Approximate values from a learned model for known or invented materials.

N incorporated on the O sublattice (N$_{O}$) in MgO (P6$_3$mc) was studied in ML-r²SCAN with HSE06 band edges (remark: further charges may be stable), where its ε(1+/0) − E$_v$ equals 1.16 eV.
Within ML-r²SCAN, the (10-10) surface of CoAs (P63/mmc) is found to have a workfunction of 5.06 eV.
Within ML-HSE, W on As's site in Sr3As2S6 (P21/c) (remark: further charges may be stable) is found to have an ε(1+/0) − E$_v$ of 1.79 eV.
Si–Y–Ta–O–N glass (13.2 at.% Si, 12.8 at.% Y, 9.6 at.% Ta, 54.1 at.% O and 10.3 at.% N) was studied in an ML model of a learned potential, where its ρ equals 5.19 g/cc.